Estimated by a model fitted to DFT

At the estimated hybrid DFT (HSE06) level, Mn on Hf's site next to interstitial C in monoclinic HfO2 in P21/c shows a pair binding energy (positive if bound) for (Mn_{Hf}–C_{i})[3+] formed from Mn_{Hf}[-] + C_{i}[4+] of 2.25 eV. At the estimated hybrid DFT (HSE06) level, an interstitial Cl atom next to C-site S (Cl_{i}–S_{C}) in 4H-carborundum shows a pair binding energy (positive if bound) for (S_{C}–Cl_{i})[+] formed from S_{C}[2+] + Cl_{i}[-] of 1.12 eV.